| Compound | Symmetry | Case | Method | Remark | Result |
|---|---|---|---|---|---|
| TlCd$_{2}$Br$_{5}$ | No. 2 | - | ML-r2SCAN+rVV10 | - | shear modulus G 8.7 GPa |
| KNaPuO$_{3}$ | No. 11 | - | ML-hybrid DFT (HSE06) | - | predicted E$_{gap}$ 2.70 eV |
| FeMgCo$_{4}$ | No. 141 | (112) surface plane | ML-DFT (r2SCAN) | - | S adsorption energy (r2SCAN) -2.50 eV |
| KAlF$_{4}$(001)/Dy$_{2}$O$_{2}$Te(103) stack | - | - | ML-r2SCAN+rVV10 | this method failed a lab check | work of separation 0.27 J/m2 |
| Y$_{5}$As$_{3}$Se$_{3}$ | No. 157 | neutral Se vacancy ($\mathrm{V_{Se}}$), Se-rich | ML-DFT (r2SCAN) | - | formation energy E$_{f}$ 4.47 eV |
| ZrPt$_{12}$In$_{3}$ | No. 123 | - | ML-DFT (r2SCAN) | - | plasma frequency 3.42 eV |
| non-crystalline 90.7ZrO$_{2}$–9.3Sc$_{2}$O$_{3}$ (mol%) | - | - | ML-DFT (r2SCAN) | a learned potential made the glass | DC dielectric constant 23.7 |
| Lu$_{2}$O$_{3}$(110)/V$_{2}$MoO$_{8}$(010) stack | - | - | ML-r2SCAN+rVV10 | this method failed a lab check | work of separation 1.76 J/m2 |